Neural-network predictions (not first-principles results)

formula & space group & functional & remark & result \\
\hline
monolayer PdS2 on Sb(01-12) & - & ML-r2SCAN+rVV10 with HSE06 band edges & this method failed a lab check & φBn 0.48 eV \\
C₁₂H₁₈MnO₁₄S₂ & P-1 & ML-r2SCAN+U & - & electron effective mass m* 4.8 m_0 \\